Surrogate-model predictions

| formula | symmetry | system | method | remark | result |
|---|---|---|---|---|---|
| 4H-SiC | - | pair made of a chlorine-for-carbon substitution and a chlorine-for-carbon substitution (Cl_{C}–Cl_{C}) | surrogate HSE | - | pair binding energy (energy released on pairing) for (Cl_{C}-Cl_{C})^••• from Cl_{C}^• + Cl_{C}^•• 0.07 eV |
| alpha-GaN | - | pair made of lithium in an interstitial position and hydrogen in an interstitial position (Li_{i}–H_{i}) | surrogate HSE | - | pair binding energy (energy released on pairing) for (H_{i}-Li_{i})^•• from H_{i}^• + Li_{i}^• -0.23 eV |
| θ-Al2O3 | C2/m | pair made of manganese in an interstitial position and a tellurium-for-oxygen substitution (Mn_{i}–Te_{O}) | ML-predicted HSE | shallow levels aren't counted | (3+/2+) charge transition level above the VBM 1.35 eV |